Estimated by a model fitted to DFT

Crystal & Space group & Case & Method & Result \\
\hline
4H-SiC & P63mc & B-F pair (BC–FC) & ML-predicted HSE06 hybrid DFT & binding energy of the complex ((B_C-F_C)•• from B_C′ + F_C•••, > 0 is attractive) 1.59 eV \\
InGaZnO4 & P2/m & Sb on Zn's site next to Ti on Zn's site, an ordered alloy & estimated HSE06 hybrid DFT & binding energy of the complex ((Sb_Zn-Ti_Zn)••••• from Sb_Zn••• + Ti_Zn••, > 0 is attractive) -1.54 eV \\
alpha-quartz SiO2 & P3221 & C-C pair (C_O–C_i) & ML-HSE06 hybrid DFT & binding energy of the complex (EF at the VBM, > 0 is attractive) 0.31 eV \\
rutile TiO2 & P42/mnm & Zn on Ti's site next to a vacancy of Ti & estimated HSE06 hybrid DFT & binding energy of the complex ((Zn_Ti-V_Ti)′′ from Zn_Ti′′ + V_Ti×, > 0 is attractive) 0.25 eV \\